Estimates, from a fitted model

For each compound: ML-estimated polycrystalline bulk modulus [gigapascals]; ML-estimated Debye temperature θ_D [K]; ML-estimated shear modulus [GPa]; ML-estimated volume per atom [Å³]
MgSb 42.1, 250, 23, 27.2
K<sub>0.9</sub>Cs<sub>0.1</sub> 3.08, 79, 1.0, 79.4
CaAlF<sub>3</sub> 58, 420, 32, 14.49
CeZr2 (Fd-3m) 57, 180, 20, 26.9
Pb(IO<sub>3</sub>)<sub>2</sub> 39.8, 200, 17, 16.34
Cu<sub>0.1</sub>Ga<sub>1.9</sub>Te<sub>2.95</sub> 31.9, 190, 17, 30.7
EuCrN<sub>3</sub> 139, 440, 74, 12.05
PtCo<sub>3</sub>C 248, 360, 90, 10.68
Ba(HfSb<sub>3</sub>)<sub>4</sub> 73, 240, 41, 26.4
CaAs1.7P0.3Cu2 76, 270, 33, 17.37
Sb<sub>2</sub>TeI 31.8, 150, 13, 35.1
SbTeBr 22.9, 150, 11, 31.8
CaZnO<sub>2</sub> 115, 490, 61, 12.37
Cs<sub>3</sub>LaSm<sub>3</sub>Br<sub>15</sub> 14.0, 120, 7.0, 37.0
Ru3C 309, 450, 130, 11.66
TiAlGe (Pnma) 109, 480, 73, 16.08
YVFe 91, 290, 31, 18.17
SrH<sub>9</sub>O<sub>5</sub>F 33.2, 380, 15, 9.15
Ir<sub>3</sub>Ge<sub>2</sub> 244, 280, 80, 14.73
InPTe<sub>4</sub> 19.6, 150, 11, 33.2
LaCo<sub>4</sub>Sb<sub>9</sub>Ge<sub>3</sub> 99, 320, 59, 21.3
Ce<sub>6</sub>BrN<sub>3</sub>O<sub>4</sub> 91, 310, 47, 18.07
CeSiS<sub>4</sub> 52, 290, 24, 23.1
NbMo<sub>2</sub> 248, 370, 74, 16.59
F 4.01, 160, 3.5, 15.15
BaCa<sub>4</sub>Ti<sub>3</sub>O<sub>11</sub> 136, 530, 77, 12.57
TmPPd 130, 290, 60, 17.40
CuBeTe<sub>2</sub> 58, 230, 22, 22.9
Eu2O2(SiN2) 143, 390, 62, 13.66
SmH<sub>3</sub> 78, 400, 47, 10.32
Dy<sub>0.1</sub>Sm<sub>0.9</sub>Au<sub>2</sub>Al<sub>2</sub> 108, 250, 40, 19.54
Nd<sub>4</sub>O<sub>3</sub> 88, 280, 43, 19.48